| formula | space group | case | theory | remark | result |
|---|---|---|---|---|---|
| NbNi2O6 | Cc | - | ML-r²SCAN+U | - | formation energy -1.63 eV per atom |
| Rb3Mg2Cl7 | I4/mmm | - | ML-r²SCAN | - | hole mass 4.4 m_e |
| CsGeTe3 | P-1 | - | ML-r²SCAN+rVV10 | - | mean electron effective mass 0.56 electron masses |
| RbBaUSe4 | I4mm | neutral selenium vacancy, Se-rich | ML-r²SCAN | - | formation energy 1.97 eV |
| I4mm Pb2ZrTiO6(100) [perovskite (110)] on F-43m InP(110) | - | - | ML-r²SCAN+rVV10 | this method failed a lab check | work of separation 1.13 J/m² |
| Ga13Cd4Al12 | I-43m | (100) facet | ML-r²SCAN | - | work function 4.24 eV |
| Cu2MgAgTe3S | R3m | (11-20) facet | ML-r²SCAN | - | surface energy 0.34 J/m² |
| CaNi5Ge3 | P4/mbm | interstitial nickel diffusion, path: the easiest | ML-r²SCAN on a learned potential's paths | - | migration barrier 0.55 eV |